Surrogate-model predictions

1. film of I4/mmm In(101) on P3̄1m CdAs₂O₆(101̄0): ML-estimated r2SCAN+rVV10 (remark: this method failed a lab check: work of separation) work per unit area to separate the interface into two free surfaces 1.8 J m-2
2. film of I4̄2d CuInSe₂(101) on R3̄m RbHoO₂(101̄4): ML-estimated r2SCAN+rVV10 work per unit area to separate the interface into two free surfaces 0.5 J m-2
3. P-3m1 Zr5Te6(10-10) on P63/mmc NbSe2(0001): ML-estimated r2SCAN+rVV10 work per unit area to separate the interface into two free surfaces 0.5 J m-2
4. film of P4/mmm TiAl(110) on Pm3̄m Sc₃InN(100): ML-estimated r2SCAN+rVV10 work per unit area to separate the interface into two free surfaces 2.4 J m-2
5. film of Pm3̄n V₃Si(100) on P6₃/mmc V₂GaC(0001): ML-estimated r2SCAN+rVV10 work per unit area to separate the interface into two free surfaces 5 J m-2
6. I4/mcm CuAl2(110) on P6/mmm YCo5(0001): ML-estimated r2SCAN+rVV10 work per unit area to separate the interface into two free surfaces 4.7 J m-2
7. film of Pm3̄m PaIr₃(100) on I4̄2d AgGaS₂(101): ML-estimated r2SCAN+rVV10 (remark: this method failed a lab check: work of separation) work per unit area to separate the interface into two free surfaces 2.6 J m-2
8. interface between Li(110) and TiO₂(101) (anatase structure): ML-estimated r2SCAN+rVV10 (remark: this method failed a lab check: a work of adhesion's change between two substrates) reversible work per unit area to separate the interface into two free surfaces 2.1 J m-2
9. interface between RuAl(110) and MgB₂(101̄1) (aluminium diboride structure): ML-estimated r2SCAN+rVV10 (remark: this method has passed no lab check, and failed one on pairs that react) reversible work per unit area to separate the interface into two free surfaces 3.6 J m-2
10. P63/mcm Sc5Si3(0001) on I222 Ag2BaSnS4(100): ML-estimated r2SCAN+rVV10 (remark: this method failed a lab check: work of separation) work per unit area to separate the interface into two free surfaces 2.3 J m-2
11. film of P4₂/mnm MoO₂(100) on P6₃/mmc Er(0001): ML-estimated r2SCAN+rVV10 work per unit area to separate the interface into two free surfaces 4.4 J m-2
12. film of Im3̄m Cs(111) on Fm3̄m Ni(111): ML-estimated r2SCAN+rVV10 work per unit area to separate the interface into two free surfaces 0.9 J m-2
13. film of Pm3̄n Nb₃Ge(110) on R3̄c LaAlO₃(101̄4): ML-estimated r2SCAN+rVV10 (remark: this method failed a lab check: work of separation) work per unit area to separate the interface into two free surfaces 2.2 J m-2
14. film of P2₁/m HfTe₃(001) on I4̄2m Cu₂CdSnS₄(001): ML-estimated r2SCAN+rVV10 (remark: this method failed a lab check: work of separation) work per unit area to separate the interface into two free surfaces 0.4 J m-2
15. film of Pm3̄m VRh₃(110) on P6̄m2 NbN(101̄1): ML-estimated r2SCAN+rVV10 work per unit area to separate the interface into two free surfaces 4.9 J m-2
16. film of Pm3̄m SmRh(110) on P3₂21 SiO₂(101̄0): ML-estimated r2SCAN+rVV10 (remark: this method failed a lab check: work of separation) work per unit area to separate the interface into two free surfaces 3.2 J m-2